Approximate values from a learned model for possibly hypothetical materials (not simulated directly):

When TaCuSn6WO11 [C2/m] is calculated with ML-r2SCAN+rVV10, the energy of cohesion is 5.35 eV per atom.
When Pd(SO4)2 [C2/m] is calculated with ML-r2SCAN+rVV10, the energy of cohesion is 4.08 eV per atom.
We ran ML-r²SCAN on Ca2Hf2MgTiN6 [Fdd2] and found that its energy of cohesion is 6.02 eV per atom.
We ran ML-r²SCAN on intermetallic PdTiRhZn [P4mm] and found that its energy of cohesion is 4.62 eV per atom.